Estimates for ideal, clean interfaces

According to estimated r2SCAN+rVV10, a HfC(100) [Fm-3m]/Tc(10-11) [P6₃/mmc] junction has a work of separation of 3.82 J/m². At the estimated r2SCAN+rVV10 level, Rh(001) bonded to CoSi(001) (remark: this method has passed no lab check, and failed one on pairs that react) shows a work of separation of 4.41 J/m². According to estimated r2SCAN+rVV10, I-42d CuAlSe2(101) on P42/nmc HfO2(101) has a work of separation of 0.9 J/m². At the estimated r2SCAN+rVV10 level, an IrSi(101) [Pnma]/Al(111) [Fm-3m] junction shows a work of separation of 2.71 J/m². At the estimated r2SCAN+rVV10 level, an Ag(111) [Fm-3m]/RhSi(111) [P2₁3] junction shows a work of separation of 2.36 J/m². At the estimated r2SCAN+rVV10 level, a NbAs(001) [I4₁md]/WN(0001) [P-6m2] junction shows a work of separation of 5.65 J/m². At the estimated r2SCAN+rVV10 level, a SrNbO₃(010) [Pnma]/MgAl₂O₄(100) [Fd-3m] junction (remark: this method failed a lab check: work of separation) shows a work of separation of 2.48 J/m². At the estimated r2SCAN+rVV10 level, a Sn(110) [I4₁/amd]/V₃B₄(112) [Immm] junction shows a work of separation of 2.07 J/m². At the estimated r2SCAN+rVV10 level, Cd(0001) bonded to VSi₂(11−21) (remark: this method has passed no lab check, and failed one on pairs that react) shows a work of separation of 1.36 J/m². At the estimated r2SCAN+rVV10 level, a Sr₃SnO(110) [Pm-3m]/ZrSi₂(001) [Cmcm] junction shows a work of separation of 1.02 J/m². According to estimated r2SCAN+rVV10, a BeTe(100) [F-43m]/BaSiO₃(001) [P2₁2₁2₁] junction has a work of separation of 1.33 J/m². According to estimated r2SCAN+rVV10, a CaSnO₃(01-12) [R-3]/BaSiO₃(001) [P2₁2₁2₁] junction has a work of separation of 1.03 J/m². At the estimated r2SCAN+rVV10 level, Ca(111) on NiSi(210) (MnP structure) (remark: this method has passed no lab check, and failed one on pairs that react) shows a work of separation of 2.6 J/m². According to estimated r2SCAN+rVV10, a Nb₃B₄(001) [Immm]/SrZrO₃(110) [Pm-3m] junction (remark: this method failed a lab check: work of separation) has a work of separation of 2.37 J/m². At the estimated r2SCAN+rVV10 level, Pnma IrSi(101) on F-43m AlSb(110) (remark: this method failed a lab check: work of separation) shows a work of separation of 1.73 J/m². At the estimated r2SCAN+rVV10 level, I41/amd TiO2(112) on Cm InGa3N4(010) [wurtzite (11-20)] shows a work of separation of 2 J/m².